Estimated by a model fitted to DFT

According to estimated HSE06, N_i–Y_Ti in antiferrodistortive STO has a binding energy for neutral pair from neutral constituents (positive if bound) of 1.65 eV.